Estimates for ideal, clean interfaces

Calculations on V3S (100)/PrOCl (001) with ML-predicted r²SCAN+rVV10 (remark: this method failed a lab check: work of separation) yield a work of separation of 0.82 J/m².
With ML-predicted r²SCAN+rVV10, we obtain for TiSi (110)/Sr2NI (10-14) (remark: this method failed a lab check: work of separation) a work of separation of 1.02 J/m².
With ML-predicted r²SCAN+rVV10, we obtain for TiN (100)/ZnSe2 (100) (remark: this method failed a lab check: work of separation) a work of separation of 1.09 J/m².
Calculations on P3121 IrGe4(0001) on Fm-3m TaN(100) with ML-predicted r²SCAN+rVV10 yield a work of separation of 2.17 J/m².